Calculated results with some random noise added

β-Si3N4 in P63/m, complex of one O atom in place of a host N atom and the O_N substitutional defect at nearest-neighbour separation
functional: approximate HSE06
binding energy (positive if they attract) (Fermi level at mid-gap): -0.72 eV

monoclinic HfO2, S_O-Sc_Hf pair
functional: approximate HSE06
remark: a level of S_O–Sc_Hf may be missing
E(+1/-1) − E_VBM: 2.39 eV

fluorite CaF2, F monovacancy as a nearest neighbour of O substituting for F
functional: approximate HSE06
E(-1/-2) − E_VBM: 9.23 eV

α-Al2O3, Cl_O substitutional defect and the V_Al defect side by side
functional: approximate HSE06
remark: Cl_O–v_Al(+3) can rearrange into a lower defect; Cl_O–v_Al can rearrange into a lower defect; v_Al(+3) can rearrange into a lower defect; the host may rearrange around v_Al(+3); v_Al can rearrange into a lower defect
binding energy (Fermi level at the valence band's top): 2.4 eV

wurtzite AlN in P63mc, Ge_Al substitution paired with a vacancy on the Al site
functional: approximate HSE06
remark: v_Al can rearrange into a lower defect
binding energy for Ge_Al(+1) + v_Al(+1) → Ge_Al–v_Al(+2): -0.67 eV

Si-I, first-neighbour pair formed by P on the Si sublattice and the H_i defect
functional: approximate HSE06
binding energy (Fermi level at the valence band's top): -0.49 eV

4H-SiC, nearest-neighbor pair of a phosphorus atom occupying a carbon site and chlorine on the carbon site
functional: approximate HSE06
pair binding energy at total charge +3: -0.93 eV

ZnSe, Ti_Zn-V_Zn pair with charge 0, zinc-blende
functional: approximate r2SCAN
energy barrier for diffusion (excluding formation) (in all three dimensions): 1.41 eV

BN, interstitially diffusing Ni, q = +2, zinc-blende, unpaired electrons: 2
functional: approximate r2SCAN
migration barrier (in all three dimensions): 0.88 eV

monoclinic ZrO2, C_O-Ca_Zr complex
functional: approximate HSE06
thermodynamic charge transition level (-1/-2) from the valence band: 3.36 eV

HfSiO4 in I41/amd, complex of a La_Hf substitution and a H interstitial
functional: approximate HSE06
binding energy with the Fermi level at the conduction band's bottom: -0.08 eV

zinc-blende GaAs, Mg_Ga-O_As complex
functional: approximate HSE06
complex binding energy for total charge -1: 1.45 eV

BAs in F-43m, Fe_B bound to a nearest-neighbour B vacancy with charge -3, zinc-blende, unpaired electrons: 1
functional: approximate r2SCAN
remark: If the spin changes on the way, to 3 unpaired electrons, the barrier in r2SCAN could be as low as 2.51 eV; In HSE06 the form with 3 unpaired electrons is 0.38 eV lower, and its own barrier is 2.86 eV; In r2SCAN, in the smaller cell, this record's own spin lies at only 2.30 eV at the highest saddle of the path with 3 unpaired electrons
migration barrier (in all three dimensions): 3.43 eV

β-Ga2O3, Cl on the O sublattice immediately neighbouring the Ge_Ga substitutional defect
functional: approximate HSE06
binding energy (attraction positive) for Cl_O(+1) + Ge_Ga(+1) + 2 e⁻ → Cl_O–Ge_Ga(0): 0.1 eV

bixbyite In2O3, Al at an In site next to a Si atom occupying an In site
functional: approximate HSE06
(+2/+1) level measured from the valence band maximum: 0.71 eV

quartz-type GeO2, Hf_Ge substitutional defect as a nearest neighbour of the Hf-on-Ge substitution
functional: approximate HSE06
complex binding energy with E_F at the host's own trapped hole's level: 0.5 eV

zinc-blende AlAs in F-43m, Be on Al's site next to a vacancy of As
functional: approximate HSE06
position of the +2/0 level above the VBM: 0.58 eV

cubic Y2O3 in Ia-3, Ca_Y substitutional defect and the Ge-on-Y substitution side by side
functional: approximate HSE06
remark: some electrons of Ca_Y–Ge_Y(-3) may be the host's own; some electrons of Ca_Y–Ge_Y(-4) may be the host's own
location of ε(-3/-4) above the valence band edge: 5.11 eV

rhombohedral LaAlO3, Hf on Al's site next to Hf on Al's site
functional: approximate HSE06
remark: the host may rearrange around Hf_Al–Hf_Al(0)
binding energy (positive if they attract) (between neutral defects): 0.64 eV

hexagonal La2O3, substitutional Sr on the La sublattice paired with the O vacancy
functional: approximate HSE06
ε(+1/0) measured down from the conduction band edge: 1.79 eV

Cu2O in Pn-3m, first-neighbour pair formed by Cl on the O sublattice and a vacancy left by a missing O atom
functional: approximate HSE06
binding energy of the +1 complex: 0.64 eV

α-quartz SiO2 in P3221, extra H atom between lattice sites immediately neighbouring the Zr-on-Si substitution
functional: approximate HSE06
binding energy with the Fermi level at mid-gap: 0.33 eV

orthorhombic Si2N2O, Al on Si's site next to O on N's site
functional: approximate HSE06
binding energy (Fermi level at mid-gap): 1.74 eV

garnet Y3Al5O12, As_int in charge state -1
functional: approximate r2SCAN
remark: In r2SCAN a form with the displaced host atom further from the guest, or the host further rearranged, lies up to 0.4 eV below the lowest compact form; The lowest form's or the saddle's largest moves, in the smaller cell and then in HSE06, add up to over 0.8 Å, so HSE06's value is less sure
energy barrier for diffusion (excluding formation) (in all three dimensions): 0.75 eV

cubic Sc2O3 in Ia-3, F on O's site next to interstitial H
functional: approximate HSE06
binding energy (positive if they attract) (F_O(-1) + H_i(-1) → F_O–H_i(-2)): 0.3 eV

zinc-blende GaP, Cd_Ga-V_Ga complex
functional: approximate HSE06
remark: Cd_Ga–v_Ga(0) can rearrange into a lower defect; the host may rearrange around Cd_Ga–v_Ga(0); Cd_Ga–v_Ga can rearrange into a lower defect; v_Ga can rearrange into a lower defect
charge-conserving binding energy for Cd_Ga(-1) + v_Ga(0) + h⁺ → Cd_Ga–v_Ga(0): 1.9 eV

Ge in Fd-3m, Ta atom at an interstitial site in the +1 charge state, diamond-cubic, unpaired electrons: 2
functional: approximate r2SCAN
migration barrier (in all three dimensions): 1.33 eV

zinc-blende ZnS, +3 state of B_int
functional: approximate r2SCAN
activation energy for migration (in all three dimensions): 1.48 eV

diamond, interstitial C atom in the first coordination shell of As occupying one C site
functional: approximate HSE06
fixed-charge binding energy for As_C(+1) + C_i(+1) → As_C–C_i(+2): 0.2 eV

wurtzite ZnO, +2 state of Ni_i, unpaired electrons: 2
functional: approximate HSE06
migration barrier (within the (0 0 1) plane): 1.24 eV

HfZrO4 in Pc, F in place of one O atom paired with substitutional N on the O sublattice, an ordered alloy
functional: approximate HSE06
neutral-state association energy: 3.66 eV

fcc Cu, Ru_Cu-V_Cu pair
functional: approximate r2SCAN
hopping barrier for long-range diffusion (in all three dimensions): 1.38 eV